Estimated by a model fitted to DFT

{"formula": "4H-carborundum", "case": "diffusion of the In_C-V_C complex, q = +3", "xc": "ML-predicted DFT-r2SCAN", "migration barrier [eV]": 4.72}